formula, symmetry, method, remark, result
amorphous Nb41Bi33Pb26 oxide, -, ML-r2SCAN+rVV10, a learned potential made the glass, mean cationic coordination number ⟨CN⟩ 5.49
Nb4 Ni2 O13 V1, "P-1, triclinic", ML-r2SCAN+U, -, formation energy with SOC -2.60 eV atom⁻¹
Au1 F7 Ru1, "Imma, orthorhombic", ML-r2SCAN, -, maximum ωLO(Γ) 729 cm^-1
Ag3 In1 S4 Ti1, "P-43m, cubic", ML-r2SCAN shifted to the HSE06 gap+SOC, -, n(589 nm) 2.85